Compound  Symmetry  Method  Result
titanium palladium selenide TiPd3Se5  Pm  ML-r²SCAN  plasma frequency ω_p 2.1 eV
intermetallic NaMnPd4Rh9  Pbcn  ML-r²SCAN  plasma frequency ω_p 3.7 eV
WMoNiP3  C2/m  ML-r²SCAN  plasma frequency ω_p 2.7 eV
intermetallic Cu5Zn4In  P4/mmm  ML-r²SCAN  plasma frequency ω_p 8.3 eV
KBaCa2In2W2O12  P-4m2  ML-r2SCAN+rVV10, from the Fermi surface  average unscreened plasma frequency 1.8 eV
intermetallic Sr3Zn4Cu6Ni2  P3m1  ML-r²SCAN  plasma frequency ω_p 4.6 eV
intermetallic Sr2ScAg  Amm2  ML-r²SCAN  plasma frequency ω_p 2.1 eV
intermetallic Sc4TiAl5  P4/mmm  ML-r²SCAN  plasma frequency ω_p 2.9 eV
VB4MoH4Pd2Pt2  Immm  ML-r²SCAN  plasma frequency ω_p 3.5 eV
intermetallic V10Cr2Sn6W  I2_12_12_1  ML-r²SCAN  plasma frequency ω_p 1.6 eV
intermetallic Fe3Ir4Pb4  Immm  ML-r²SCAN  plasma frequency ω_p 3.2 eV
intermetallic Na2Rh  I4/mcm  ML-r²SCAN  plasma frequency ω_p 4.6 eV